ML-DFT-HSE06 predicts that monoclinic Na$_{3}$NpS$_{4}$ (P2/c) has a predicted band gap E$_{g}$ of 1.48 eV. ML-DFT-r2SCAN predicts that monoclinic Sr$_{2}$SiSe$_{4}$ (0 0 1) (P2$_{1}$/m) (from the bulk band edges) has an IP of 4.27 eV. ML-DFT-r2SCAN predicts that cubic Hf$_{5}$Th$_{4}$PN$_{11}$ (P4$_{3}$32) has a heat of formation of -1.80 eV atom⁻¹. ML-DFT-r2SCAN predicts that amorphous ZrO$_{2}$ covered by crystalline AgTi (remark: a learned potential made the glass; this method failed a lab check) has a gate electrode EWF of 3.68 eV. ML-r2SCAN+rVV10 predicts that a-Al$_{0.44}$In$_{0.29}$Te$_{0.27}$O$_{x}$ (remark: a learned potential made the glass) has a tensile modulus of 93 GPa. ML-HSE06+SOC gives the Al$_{0.1875}$Ga$_{0.8125}$N–In$_{0.125}$Al$_{0.5}$Ga$_{0.375}$N heterointerface grown on AlN(0001) (remark: this method failed a lab check) a conduction band offset of In$_{0.125}$Al$_{0.5}$Ga$_{0.375}$N with respect to Al$_{0.1875}$Ga$_{0.8125}$N of -0.11 eV. ML-DFT-r2SCAN gives triclinic Zr$_{24}$SiO$_{47}$ (P1) (remark: without LO-TO splitting) a highest Γ-point phonon frequency of 791 cm^-1. an ML model of a learned potential predicts that a-Ta–As–Sb–Se–S (18 at.% Ta, 8 at.% As, 23 at.% Sb, 4 at.% Se and 47 at.% S) has a dens. of 4.74 g/cm^3. ML-r2SCAN+rVV10 with HSE06 band edges gives 1L-h-BN contacted by Co(10$\bar{1}$0) (remark: this method failed a lab check) a barrier height Φ$_{Bn}$ of 2.43 eV. ML-r2SCAN with HSE06 band edges predicts that a missing Cd atom (VCd) in tetragonal CdP$_{2}$ (P4$_{3}$2$_{1}$2) (remark: further charges may be stable) has an acceptor ionization energy (0/-) of 0.40 eV. ML-r2SCAN+rVV10 predicts that Ca2TeS (I-42d) has a rigidity modulus of 5.4 GPa. ML-r2SCAN+rVV10 with HSE06 band edges gives Pm-3m YZn(100) on P-62m CaAgP(10-10) (remark: this method failed a lab check) a barrier height Φ$_{Bn}$ of -0.05 eV. ML-r2SCAN+rVV10 gives tetragonal WSi$_{2}$(001) deposited on tetragonal ZrO$_{2}$(001), fit 2 (remark: this method failed a lab check) a W$_{sep}$ of 1.77 J/m². ML-DFT-r2SCAN gives the (001) surface of W2Co3Ru3 (Pm) a WF of 4.76 eV. ML-r2SCAN+rVV10 gives triclinic SiOCl$_{2}$ (P$\bar{1}$) a predicted band gap E$_{g}$ of 6.33 eV. ML-DFT-r2SCAN predicts that rhombohedral Sc$_{4}$AsS$_{3}$ (R$\bar{3}$m) has a predicted band gap E$_{g}$ of 0.00 eV.